- KWO2F3 [Imma], Sn incorporated on the K sublattice (Sn_K), in the growth that favours it most: ML-r2SCAN with HSE06 band edges (remark: further charges may be stable) formation energy for EF in the middle of the band gap 0.6 eV